Task: estimate the ML-r²SCAN result for the (013) face of orthorhombic AlPr2Mn (Immm).
Answer: work function Φ 2.98 eV

Task: estimate the ML-r²SCAN result for triclinic OsPu2Cs3Cl2F10 (P-1).
Answer: mh 33 m_e